Neural-network predictions.

ML-DFT (r2SCAN) predicts that Mn in Mo at 600 K has a Gibbs free energy of grain boundary segregation of -0.39 eV. ML-r2SCAN+rVV10 with HSE06 band edges gives Li on Mg's site in Mg3CdSe4 (P-43m) (remark: further charges may be stable) a (0/1−) thermodynamic transition level above the valence band edge of 0.91 eV. ML-HSE06 + SOC predicts that GaSb/In0.25Al0.25Ga0.5As0.5Sb0.5, (001) orientation, at the in-plane lattice constant of AlSb (remark: this method failed a lab check) has an electron barrier from GaSb into In0.25Al0.25Ga0.5As0.5Sb0.5 of -0.21 eV. ML-hybrid DFT (HSE06) predicts that the (100) surface plane of melilite-type Ba2Ge2OS6Zn (from the bulk band edges) has an ionisation energy of 7.08 eV. ML-DFT (r2SCAN) predicts that K4N8NpPa3 (R-3m, No. 166) has a rigidity modulus of 48.8 GPa. ML-r2SCAN+rVV10 predicts that Mg2Ge(111) grown on FeSe2(010) (remark: this method failed a lab check) has a work of separation W_sep of 0.97 J m⁻². ML-r2SCAN and r2SCAN+rVV10 predicts that Ba4HfO12Pt2Ti (R3m, No. 160) has a static dielectric constant κ of 23.8. ML-DFT (r2SCAN) gives the (11-20) surface plane of MgSeTeZn (R3m, No. 160) an ionisation energy of 5.72 eV. ML-hybrid DFT (HSE06) predicts that Ni4Pd3PtO8 (Fmm2) has a predicted band gap of 0.37 eV. ML-DFT (r2SCAN) predicts that Ta2Se on ZnO(0001) has an energy per unit interface area of -1.54 J m⁻². ML-r2SCAN+rVV10 gives amorphous Ca68W32 oxide (remark: a learned potential made the glass) a Young's modulus (Y) of 58 GPa. ML-r2SCAN with HSE06 band edges gives a vanadium-site vacancy in BiGaNi2V2 (I-42d, No. 122) (Δμ at the growth limit of lowest defect ΔHf) (remark: further charges may be stable) a formation energy (EF = Eg/2) of 2.14 eV. an ML model of a learned potential predicts that amorphous Si88Al12 oxide has a density ρ of 2.22 g/cm³. ML-DFT (r2SCAN) gives palladium monotelluride (P2_1/m, No. 11) a predicted band gap of 0.00 eV. ML-DFT (r2SCAN) gives Sr4La2Re2SiO14 (P21) a rigidity modulus of 54 GPa. ML-r2SCAN+rVV10 predicts that α-W(110) grown on AgInSe2(110) (remark: this method failed a lab check) has a work of separation W_sep of 2.30 J m⁻². ML-DFT (r2SCAN) predicts that Nb4N5 on β-Ga2O3(100) has an energy per unit interface area of 0.44 J m⁻². ML-r2SCAN with HSE06 band edges predicts that ScP on Ga2AsP(001) (remark: this method failed a lab check) has an n-type Schottky barrier height of 1.14 eV. ML-DFT (r2SCAN) gives a neutral Al-site vacancy in AlTe3 (Pmmn, No. 59) (Al-rich growth conditions) a formation energy E_f of 1.96 eV. ML-DFT (r2SCAN) predicts that RhGe on ZnO(0001) has an energy per unit interface area of 1.51 J m⁻². ML-r2SCAN+rVV10 gives the (11-20) surface plane of Ga2Mg2Po4Se (P-3m1, No. 164) (from the bulk band edges) an ionisation energy of 4.61 eV. ML-hybrid DFT (HSE06) predicts that lithium iodide (P4/nmm, No. 129) has a predicted band gap of 5.20 eV. ML-DFT (r2SCAN) predicts that stannous oxide (I4/m, No. 87) has an ion-clamped dielectric constant (r²SCAN) of 5.98. ML-r2SCAN+rVV10 with HSE06 band edges gives a Zn(10-10) contact to ML PbI2 (remark: this method failed a lab check) an n-type Schottky barrier height of 0.01 eV. ML-DFT (r2SCAN) predicts that BaMgGe (P4/nmm) has a rigidity modulus of 24.9 GPa. ML-DFT (r2SCAN) predicts that Sc dissolved in Ni at 450 K has a Gibbs free energy of grain boundary segregation of -0.98 eV. ML-DFT (r2SCAN) gives amorphous Ta66Y34 oxide (remark: a learned potential made the glass) a zero-frequency dielectric constant of 18.9. ML-r2SCAN+rVV10 gives the interface between Cu(111) and B-ended Mo2B(001) (remark: this method failed a lab check) a work of separation W_sep of 3.60 J m⁻². ML-r2SCAN+rVV10 predicts that I5Ni3Tl2 (C222_1, No. 20) has a ΔEf of -0.29 eV/atom. ML-r2SCAN+rVV10 predicts that a Hf(0001) contact to ML WSi2N4 has a rigid work of separation of 0.31 J m⁻². ML-r2SCAN+rVV10 gives amorphous La0.84Al0.16O1.5 (remark: a learned potential made the glass) a Young's modulus (Y) of 81 GPa. ML-DFT (r2SCAN) predicts that AlCo3 (Cmmm, No. 65) has a predicted band gap of 0.00 eV.